Machine-learning estimates, not calculations

When cubic TmAu (110) on cubic Ta3Al2C (110) is calculated with surrogate r²SCAN+rVV10, the work of separation is 3.07 J/m². We ran surrogate r²SCAN+rVV10 on cubic Au (111) on tetragonal Nb4O5 (201) and found that its work of separation is 1.65 J/m².